Estimates for ideal, clean interfaces

{"compound": "I4/mmm WSi2(001) on P-3m1 SrMg2As2(0001)", "method": "ML-estimated r²SCAN+rVV10", "remark": "this method failed a lab check: work of separation", "work of separation [J/m²]": 1.3}